A fitted model's guesses for known or invented materials (not simulated directly):

[ML-r2SCAN+rVV10] HoMg(110) (Pm-3m) on top of La2O3(0001) (P-3m1) (remark: this method failed a lab check): work of separation W_sep = 1.5 J/m2
[ML-r2SCAN+rVV10] ZnSe(111)A (F-43m) on top of CaSO4(001) (Cmcm) (remark: this method failed a lab check): work of separation W_sep = 0.4 J/m2
[ML-r2SCAN+rVV10] Pm-3m ScPd3(100) on C2/c Pd5B2(11-1) (remark: this method failed a lab check): work of separation W_sep = 3.5 J/m2
[ML-r2SCAN+rVV10] SrCaSi(100) (Pnma) on top of Cu(100) (Fm-3m), coincidence cell 3 (remark: this method failed a lab check): work of separation W_sep = 1.6 J/m2
[ML-r2SCAN+rVV10] YZn(110) (Pm-3m) on top of NbIr3(100) (Pm-3m), coincidence cell 3 (remark: this method failed a lab check): work of separation W_sep = 4.5 J/m2
[ML-r2SCAN+rVV10] InGaAs2(112) (P-4m2) [zincblende (110)] on top of Si(111) (Fd-3m) (remark: this method failed a lab check): work of separation W_sep = 1.9 J/m2
[ML-r2SCAN+rVV10] Cr(111) (Im-3m) on top of CaMg2Sb2(0001) (P-3m1) (remark: this method failed a lab check): work of separation W_sep = 2.0 J/m2
[ML-r2SCAN+rVV10] CaTiO3(010) (Pnma) on top of PbF2(111) (Fm-3m), coincidence cell 2 (remark: this method failed a lab check): work of separation W_sep = 1.2 J/m2
[ML-r2SCAN+rVV10] Al(111) (Fm-3m) on top of ZnPdF6(01-12) (R-3) (remark: this method failed a lab check): work of separation W_sep = 5.3 J/m2
[ML-r2SCAN+rVV10] P63/mmc Zr(10-11) on C2/c Ta2O5(100) (remark: this method failed a lab check): work of separation W_sep = 3.2 J/m2
[ML-r2SCAN+rVV10] P4/nmm ThOS(001) on Fm-3m Ag(100) (remark: this method failed a lab check): work of separation W_sep = 1.0 J/m2
[ML-r2SCAN+rVV10] P21/m V2O5(001) on R-3m Sb2Te3(0001) (remark: this method failed a lab check): work of separation W_sep = 0.3 J/m2
[ML-r2SCAN+rVV10] ZnS(10-10) (P63mc) [4H polytype] on top of Sr5Ta4S15(0001) (P-3m1) (remark: this method failed a lab check): work of separation W_sep = 0.5 J/m2
[ML-r2SCAN+rVV10] LaCd(100) (Pm-3m) on top of InP(111)A (F-43m), coincidence cell 3 (remark: this method failed a lab check): work of separation W_sep = 2.5 J/m2
[ML-r2SCAN+rVV10] Pm-3n W(100) on P63mc GaN(11-20) (remark: this method failed a lab check): work of separation W_sep = 3.5 J/m2
[ML-r2SCAN+rVV10] I-42m Ag2ZnSnS4(103) on P63/mcm Ti5Si3(10-10) (remark: this method failed a lab check): work of separation W_sep = 3.4 J/m2
[ML-r2SCAN+rVV10] CdCN2(01-12) (R-3m) on top of Mo(100) (Im-3m) (remark: this method failed a lab check): work of separation W_sep = 2.5 J/m2
[ML-r2SCAN+rVV10] ThO2(111) (Fm-3m) on top of AlGaN2(010) (Pmc21) [wurtzite (10-10)] (remark: this method failed a lab check): work of separation W_sep = 1.5 J/m2
[ML-r2SCAN+rVV10] MoTe2(001) (P21/m) on top of CaSO4(100) (Cmcm) (remark: this method failed a lab check): work of separation W_sep = 0.2 J/m2
[ML-r2SCAN+rVV10] TmTl(110) (Pm-3m) on top of PaAs(100) (Fm-3m) (remark: this method failed a lab check): work of separation W_sep = 1.7 J/m2
[ML-r2SCAN+rVV10] Hf3Te2(001) (I4/mmm) on top of GeTe(110) (Fm-3m) (remark: this method failed a lab check): work of separation W_sep = 0.3 J/m2
[ML-r2SCAN+rVV10] MgF2(100) (P42/mnm) on top of LaBO3(011) (Pnma) (remark: this method failed a lab check): work of separation W_sep = 0.6 J/m2
[ML-r2SCAN+rVV10] RhF3(01-12) (R-3c) on top of Ta3N5(023) (Cmcm) (remark: this method failed a lab check): work of separation W_sep = 2.0 J/m2
[ML-r2SCAN+rVV10] SrSiO3(10-1) (C2/c) on top of MgO(100) (Fm-3m) (remark: this method failed a lab check): work of separation W_sep = 0.5 J/m2
[ML-r2SCAN+rVV10] Mn2Au(001) (I4/mmm) on top of RbAgO(110) (I4/mmm) (remark: this method failed a lab check): work of separation W_sep = 1.4 J/m2
[ML-r2SCAN+rVV10] Co2MnSi(110) (Fm-3m) on top of ScNi2(111) (Fd-3m) (remark: this method failed a lab check): work of separation W_sep = 4.2 J/m2
[ML-r2SCAN+rVV10] HfO2(001) (P42/nmc) on top of Zn2SnO4(100) (Imma) [spinel (110)], coincidence cell 2 (remark: this method failed a lab check): work of separation W_sep = 1.7 J/m2
[ML-r2SCAN+rVV10] LaCu2(10-11) (P6/mmm) on top of InGa3N4(010) (Cm) [wurtzite (11-20)] (remark: this method failed a lab check): work of separation W_sep = 2.3 J/m2
[ML-r2SCAN+rVV10] P-3m1 PtSe2(0001) on Ima2 Ba2In2O5(100) (remark: this method failed a lab check): work of separation W_sep = 0.8 J/m2
[ML-r2SCAN+rVV10] ScAlN2(010) (Pmc21) [wurtzite (10-10)] on top of Cu(110) (Fm-3m), coincidence cell 4 (remark: this method failed a lab check): work of separation W_sep = 2.3 J/m2
[ML-r2SCAN+rVV10] Rb2S(111) (Fm-3m) on top of CsPbF3(100) (Pm-3m) (remark: this method failed a lab check): work of separation W_sep = 0.5 J/m2
[ML-r2SCAN+rVV10] Pnma Pt3Ge2(001) on P3121 GaPO4(0001) (remark: this method failed a lab check): work of separation W_sep = 1.5 J/m2